Estimates, from a fitted model

Columns: ML-estimated band gap energy [electron-volts]; ML-estimated Debye temperature [K]
Ga0.99Hg0.01Sb0.97Te0.03 = 0.67 260
Cs3HfFeF9 = 3.83 234
B1.44Sb0.56YO4Cl = 4.10 372
Ba3P3IO10 = 5.81 309
B3 Br1 Ca5 O9 = 5.86 471
Rb1 Se2 Y1 = 3.23 236
Li0.8Zn0.28Ge1.72Ga0.2N3 = 3.55 613
SbHS = 1.98 184
Au0.005Cu0.495GePb1.75S4 = 1.53 205
Br3 Cl12 Na6 Rh2 Sb1 = 1.89 186
Na3WS4Cl = 3.14 204
Ir4 O14 S1 Y2 = 1.03 366
Rb2C0.25Si0.75O3 = 5.46 275
Co5 Cs1 Li8 O12 = 1.50 443
Sc4Ge3S12 (R3c) = 2.25 323
LuIn(FeS3)2 = 0.88 266